Learned estimates of DFT results for known or invented materials (not calculations)

- Fr<sub>2</sub>WF<sub>6</sub> in P-3m1: ML-r2SCAN shifted to the HSE06 gap refractive index at 589 nm (across c) 1.62
- BaCd(SO<sub>4</sub>)<sub>2</sub> in P-3m1: ML-r2SCAN shifted to the HSE06 gap refractive index at 589 nm (across c) 1.63
- TlSr<sub>2</sub>RhO<sub>6</sub> in R3: ML-r2SCAN shifted to the HSE06 gap refractive index at 589 nm (across c) 2.28
- MnHfGeS6 in P42nm: ML-r2SCAN+U shifted to the HSE06 gap refractive index at 589 nm (across c) 3.71
- HfCr<sub>4</sub>S<sub>5</sub>O<sub>6</sub> in P-3: ML-r2SCAN+rVV10 shifted to the HSE06 gap refractive index at 589 nm (across c) 3.13
- Al<sub>2</sub>VO(BO<sub>3</sub>)<sub>2</sub> in R32: ML-r2SCAN+U shifted to the HSE06 gap refractive index at 589 nm (across c) 1.62
- Fr2KTiOF5 in I4mm: ML-r2SCAN shifted to the HSE06 gap refractive index at 589 nm (across c) 1.58
- RbYb<sub>3</sub>Cr<sub>2</sub>O<sub>8</sub>(OH)<sub>6</sub> in R-3m: ML-r2SCAN shifted to the HSE06 gap refractive index at 589 nm (across c) 1.79
- Cs3KMn2Cl8 in P-3m1: ML-r2SCAN+U+rVV10 shifted to the HSE06 gap refractive index at 589 nm (across c) 1.63
- KHIBr in I4/mcm: ML-r2SCAN+rVV10 shifted to the HSE06 gap refractive index at 589 nm (across c) 1.77
- LiZnTaO<sub>4</sub> in I-4: ML-r2SCAN shifted to the HSE06 gap refractive index at 589 nm (across c) 1.81
- Ag<sub>3</sub>Sc<sub>3</sub>HfSe<sub>8</sub> in R-3m: ML-r2SCAN shifted to the HSE06 gap refractive index at 589 nm (across c) 3.44
- Mo<sub>3</sub>Se<sub>4</sub>S<sub>2</sub> in P-6m2: ML-r2SCAN shifted to the HSE06 gap + spin-orbit coupling refractive index at 589 nm (across c) 4.77
- ordered NaNb<sub>0.5</sub>Ta<sub>0.5</sub>N<sub>2</sub> in I-4: ML-r2SCAN shifted to the HSE06 gap refractive index at 589 nm (across c) 2.46
- MnO<sub>2</sub> (manganese dioxide) in P6<sub>3</sub>/mmc: ML-r2SCAN+U+rVV10 shifted to the HSE06 gap refractive index at 589 nm (across c) 2.83
- NiPt<sub>3</sub>(SO<sub>4</sub>)<sub>6</sub> in R3: ML-r2SCAN shifted to the HSE06 gap refractive index at 589 nm (across c) 2.08
- KScTe<sub>2</sub> in R-3m: ML-r2SCAN shifted to the HSE06 gap refractive index at 589 nm (across c) 3.36
- HgP2 in P43212: ML-r2SCAN shifted to the HSE06 gap refractive index at 589 nm (across c) 4.03
- Ca8Mn3O11 in R-3m: ML-r2SCAN+U shifted to the HSE06 gap refractive index at 589 nm (across c) 1.92
- CaBeCl<sub>4</sub> in I4<sub>1</sub>/amd: ML-r2SCAN shifted to the HSE06 gap refractive index at 589 nm (across c) 1.72
- BaNi(CO<sub>3</sub>)F<sub>2</sub> in P6<sub>3</sub>: ML-r2SCAN+U shifted to the HSE06 gap refractive index at 589 nm (across c) 1.72
- Li<sub>7</sub>Tl<sub>7</sub>Tc<sub>7</sub>GeCl<sub>46</sub> in P6<sub>3</sub>/m: ML-r2SCAN+rVV10 shifted to the HSE06 gap refractive index at 589 nm (across c) 2.16
- NaNdTe2 in R-3m: ML-r2SCAN+rVV10 shifted to the HSE06 gap refractive index at 589 nm (across c) 3.10
- KSrLaCl6 in P-31c: ML-r2SCAN+rVV10 shifted to the HSE06 gap refractive index at 589 nm (across c) 1.63
- CaKFeF<sub>6</sub> in P4<sub>2</sub>nm: ML-r2SCAN+U shifted to the HSE06 gap refractive index at 589 nm (across c) 1.44
- Na2Ge2Br3F3 in R32: ML-r2SCAN+U shifted to the HSE06 gap refractive index at 589 nm (across c) 1.91
- KCuO<sub>2</sub> (potassium cuprate(III)) in P-4m2: ML-r2SCAN shifted to the HSE06 gap refractive index at 589 nm (across c) 2.18
- MgP2 in P43212: ML-r2SCAN shifted to the HSE06 gap refractive index at 589 nm (across c) 2.92
- AsI<sub>7</sub> in P-42<sub>1</sub>m: ML-r2SCAN shifted to the HSE06 gap + spin-orbit coupling refractive index at 589 nm (across c) 3.33
- K<sub>3</sub>TlI<sub>4</sub> in I4/mmm: ML-r2SCAN shifted to the HSE06 gap + spin-orbit coupling refractive index at 589 nm (across c) 2.05
- Cd<sub>2</sub>As<sub>2</sub>Se<sub>6</sub> in R-3: ML-r2SCAN+rVV10 shifted to the HSE06 gap refractive index at 589 nm (across c) 3.59
- ReK2RbO4 in I-4: ML-r2SCAN shifted to the HSE06 gap refractive index at 589 nm (across c) 1.90